Estimated by a model fitted to DFT

TbZn (110) [Pm-3m]/Ni3N (10-11) [P6322] was studied in ML-estimated r2SCAN+rVV10, where its work of separation equals 3.7 J/m².
Fe (100) [Im-3m]/NiAl (110) [Pm-3m] was studied in ML-estimated r2SCAN+rVV10, where its work of separation equals 3.61 J/m².
Within ML-estimated r2SCAN+rVV10, BaAg5 (0001) [P6/mmm]/Pd3P2S8 (0001) [P-3m1] (remark: this method failed a lab check: work of separation) is found to have a work of separation of 0.64 J/m².
Within ML-estimated r2SCAN+rVV10, TiSi2 (010) [Fddd]/TiO (001) [C2/m] is found to have a work of separation of 2.38 J/m².
Within ML-estimated r2SCAN+rVV10, Cs2PtCl6 (100) [Fm-3m]/Cs2PbCl6 (100) [Fm-3m] is found to have a work of separation of 0.48 J/m².
Au (110) [Fm-3m]/CuAl2 (110) [I4/mcm] was studied in ML-estimated r2SCAN+rVV10, where its work of separation equals 2.89 J/m².
La2BiO2 (101) [I4/mmm]/RbTbSe2 (0001) [R-3m] was studied in ML-estimated r2SCAN+rVV10 (remark: this method failed a lab check: work of separation), where its work of separation equals 0.54 J/m².
CuAu3 (100) [Pm-3m]/Ba2TiO4 (001) [P21/c] was studied in ML-estimated r2SCAN+rVV10 (remark: this method failed a lab check: work of separation), where its work of separation equals 0.79 J/m².
Within ML-estimated r2SCAN+rVV10, YH2 (111) [Fm-3m]/Mg (10-10) [P63/mmc] is found to have a work of separation of 1.19 J/m².
SrTiO3 (110) [Pm-3m]/Bi2Al4O9 (100) [Pbam] was studied in ML-estimated r2SCAN+rVV10, where its work of separation equals 0.36 J/m².
ThRh3 (110) [Pm-3m]/Mo5Si3 (110) [I4/mcm] was studied in ML-estimated r2SCAN+rVV10, where its work of separation equals 4.86 J/m².
Within ML-estimated r2SCAN+rVV10, TiC (100) [Fm-3m]/ZnF2 (100) [P42/mnm] (remark: this method failed a lab check: work of separation) is found to have a work of separation of 1.37 J/m².
Im-3m Nb(100) on P42/mnm SnO2(100) was studied in ML-estimated r2SCAN+rVV10 (remark: this method failed a lab check: work of separation), where its work of separation equals 4.13 J/m².
WC (10-10) [P-6m2]/ZnGeAs2 (100) [I-42d] was studied in ML-estimated r2SCAN+rVV10 (remark: this method failed a lab check: work of separation), where its work of separation equals 1.61 J/m².
PdTe (10-11) [P63/mmc]/Pd (110) [Fm-3m] was studied in ML-estimated r2SCAN+rVV10, where its work of separation equals 2.84 J/m².
FePd (001) [P4/mmm]/WN (10-10) [P-6m2] was studied in ML-estimated r2SCAN+rVV10, where its work of separation equals 3.52 J/m².